Predictions of a model fitted to DFT for known or invented materials (not calculations):

[ML-DFT-r2SCAN] Ca9Al4 (Pbcn), (130) surface: surface energy σ = 0.69 J m-2
[ML-DFT-r2SCAN] IrPtAlSi3 (R3m), (11-20) surface: surface energy σ = 1.45 J m-2
[ML-DFT-r2SCAN] Co6IrPt (P21/m), (001) surface: surface energy σ = 2.19 J m-2
[ML-DFT-r2SCAN] LaBiO2S (P21/m), (100) surface: surface energy σ = 0.49 J m-2
[ML-DFT-r2SCAN] Cr2Co (I4/mcm), (100) surface: surface energy σ = 2.53 J m-2
[ML-DFT-r2SCAN] AuGa (Pnma), (101) surface: surface energy σ = 0.84 J m-2
[ML-DFT-r2SCAN] Tl3SbO4 (Imm2), (001) surface: surface energy σ = 0.16 J m-2
[ML-DFT-r2SCAN] CaPd2In (Fm-3m), (111) surface: surface energy σ = 0.92 J m-2
[ML-r²SCAN+rVV10] AgInSe2 (I-42d), (102) surface: surface energy σ = 0.47 J m-2
[ML-DFT (LDA)] AcNbO4 (P31m), (0001) surface: surface energy σ = 0.96 J m-2
[ML-DFT-PBEsol] Ga3B4 (P63/mmc), (0001) surface: surface energy σ = 0.45 J m-2
[ML-r²SCAN+D4] Na2GeB6P4 (P3m1), (11-20) surface: surface energy σ = 1.51 J m-2